ML estimates for materials that may not exist

compound; space group; theory; result
Rb3TcBr6; C2/c; ML-r2SCAN+U+rVV10; mh* 13.9 m₀
C9H9NO3; P-1; ML-r2SCAN, averaged at 300 K, over all directions; average hole effective mass 7.2 m₀
triclinic Mo₃Na₂Te₄; P-1, triclinic; ML-r2SCAN meta-GGA; mh* 1.32 m₀
rhombohedral GaSiAsO₅; R3, rhombohedral; ML-r2SCAN+rVV10; mh* 5.1 m₀
Li14H16Co2O2; P-1; ML-r2SCAN+rVV10; mh* 16.7 m₀
Fr3AsH7; C2; ML-r2SCAN meta-GGA; mh* 2.54 m₀
orthorhombic HfZnBa₂S₅; Cmc2₁, orthorhombic; ML-r2SCAN+rVV10; mh* 1.16 m₀
trigonal Si₂TeO₇; P-31c, trigonal; ML-r2SCAN+U; mh* 6.9 m₀
BiMg2Se3F; R-3; ML-r2SCAN+rVV10; mh* 0.69 m₀
monoclinic C₁₅H₁₈ClNO; P2₁, monoclinic; ML-r2SCAN+rVV10; mh* 10.8 m₀
rhombohedral WSc₆O₁₂; R-3, rhombohedral; ML-r2SCAN meta-GGA; mh* 3.3 m₀
rhombohedral GaIn₇Na₂Se₈S₂; R3, rhombohedral; ML-r2SCAN meta-GGA; mh* 1.32 m₀
orthorhombic BiTeClO₃; Pnma, orthorhombic; ML-r2SCAN meta-GGA; mh* 4.0 m₀
monoclinic MnAuGe₂O₇; C2, monoclinic; ML-r2SCAN meta-GGA; mh* 3.3 m₀
monoclinic FeIn₉Te₁₀As₃P; P2₁/c, monoclinic; ML-HSE06 + SOC; mh* 1.81 m₀
C11H8AgN3O3S; P-1; ML-r2SCAN+rVV10; mh* 7.8 m₀
orthorhombic AlGaIn₂O₆; Pna2₁, orthorhombic; ML-r2SCAN meta-GGA; mh* 7.4 m₀
K3HfSbTe2O12; Fm-3m; ML-r2SCAN meta-GGA; mh* 2.36 m₀
orthorhombic SnSc₂Se₄; Pnma, orthorhombic; ML-r2SCAN+rVV10; mh* 0.77 m₀
orthorhombic LaBaAsO₄; Pnma, orthorhombic; an ML model of a calculation of effective masses (r2SCAN on HSE06's structure, without spin-orbit coupling); average hole effective mass 2.10 m₀
triclinic C₁₇H₁₃BrO₂Se; P-1, triclinic; ML-r2SCAN+rVV10; mh* 7.5 m₀
Ca2MnPuSe5; Cmc21; ML-r2SCAN+rVV10; mh* 2.09 m₀
orthorhombic Li₂NaPO₄; Pmn2₁, orthorhombic; ML-r2SCAN meta-GGA; mh* 6.5 m₀
triclinic V₃ScO₆; P1, triclinic; ML-r2SCAN+U; mh* 8.5 m₀